# Surrogate-model predictions for real and hypothetical materials (not simulated directly)

ML-r2SCAN run on Cr3 La3 Mn2 Te16 [P1, no. 1] (remark: without LO-TO splitting) finished: highest phonon wavenumber at q = 0 (without LO–TO splitting) = 225 cm⁻¹
ML-r2SCAN, quasi-harmonic to first order run on Sr3Zr3Sn4O17 [R3m] finished: r2SCAN-calculated average linear thermal expansivity at T = 300 K = 5.5 ×10⁻⁶ K⁻¹
ML-r2SCAN+rVV10 run on As1 K2 P2(111) [Fmmm, no. 69] finished: surface formation energy = 0.30 J/m²
ML-r2SCAN run on Au1 Hf6 Pd12 Sn3 [Pbam, no. 55] finished: plasma frequency = 2.70 eV
ML-r2SCAN run on KY3ZrCoNi2C9 [Pmn21] finished: modulus of elasticity in shear = 53 GPa
ML-r2SCAN run on Gd1 Na2 O12 Ti4 Y1 [P21, no. 4] finished: optical permittivity ε_opt = 5.27
ML-r2SCAN+rVV10 run on tetragonal SnO(001) deposited on tetragonal SrWO4(001) (remark: this method failed a lab check) finished: work of separation = 0.38 J/m²
ML-r2SCAN+rVV10 run on corundum-type Ga2O3(0001)/CoAl(110) interface (remark: this method failed a lab check) finished: work of separation = 1.46 J/m²
ML-r2SCAN+rVV10 run on C3H10MgCl3N [Pnma, no. 62] finished: hole effective mass = 5.6 mₑ
ML-r2SCAN+rVV10 run on a-As32Hf22Sb20Ta26 (remark: a learned potential made the glass) finished: Young's modulus E = 88 GPa
ML-r2SCAN+rVV10 run on a-Te0.85Nb0.15O2.075 (remark: a learned potential made the glass) finished: E_form = -1.38 eV atom⁻¹
ML-HSE06 run on Co1 F24 H20 N8 S8 Sb3 [P1, no. 1] finished: estimated band gap = 2.48 eV
ML-r2SCAN+rVV10 run on a-Ca9F18N35Y38 (1.893 g/cc) (remark: a learned potential made the glass) finished: Young's modulus E = 79 GPa
ML-r2SCAN+U run on MgMnPt2O6 [R3] finished: estimated band gap = 1.58 eV
ML-r2SCAN+D4 run on tungsten dioxydibromide (WO2Br2) [Cc, no. 9] finished: isotropic average of the lattice thermal conductivity tensor at 300 K without isotopic disorder (phonon Boltzmann equation, r2SCAN meta-GGA) = 3.5 W/m-K
ML-r2SCAN+rVV10 run on SnO2-ended BaSnO3(001)/Rh(001) interface (remark: this method failed a lab check) finished: work of separation = 2.20 J/m²